ML-RPBE gives the (01-12) surface of TiGaO3 (titanium gallium oxide) [R-3] a *CO adsorption energy ΔE from RPBE of -0.35 eV.
ML-r2SCAN meta-GGA gives the (103) surface of Y2ZnP2 (yttrium zinc phosphide) [I4/mmm] an E_ads(F) from r2SCAN of -2.38 eV.
ML-RPBE gives the (01-18) surface of Li6In4W5N10 [R3m] an E_ads(H) from RPBE of -0.53 eV.
an ML model of the study of adsorption in HSE06 (starting from r2SCAN's structures) predicts that the (101) surface of B3N3H2 [P21/m] has a hybrid-DFT (HSE06) adsorption energy for *S of 0.94 eV.
ML-RPBE predicts that the (113) surface of intermetallic YSc2Mg3 [P4/mmm] has an E_ads(N) from RPBE of -2.63 eV.
ML-BEEF-vdW, on RPBE's structures predicts that the (021) surface of Ca2Pd4Zn3 [Cmce] has an adsorption energy ΔE_H calculated with the BEEF-vdW functional of -0.31 eV.
an ML model of the study of adsorption in HSE06 (starting from r2SCAN's structures) predicts that the (01-12) surface of Ra4CeMn3O12 (radium cerium manganese oxide) [R-3m] has a hybrid-DFT (HSE06) adsorption energy for *H of -1.38 eV.
ML-RPBE predicts that the (010) surface of CeSO5H [P21/c] has an E_ads(Cl) from RPBE of -0.45 eV.
an ML model of the study of adsorption in HSE06+D4 (starting from r2SCAN+rVV10's structures) gives the (131) surface of intermetallic CrAuAl2 [Cmcm] an adsorption energy ΔE_S calculated with HSE06+D4 of -1.93 eV.
ML-RPBE predicts that the (01-12) surface of K3Pt7C2 (potassium platinum carbide) [R-3m] has an E_ads(N) from RPBE of 0.29 eV.
an ML model of the study of adsorption in HSE06 (starting from r2SCAN's structures) gives the (101) surface of BaGa4O7 (barium gallium oxide) [Pnma] a hybrid-DFT (HSE06) adsorption energy for *F of 0.70 eV.
ML-RPBE gives the (10-1) surface of LiMnMoP4WO14 [P-1] an E_ads(H) from RPBE of -0.15 eV.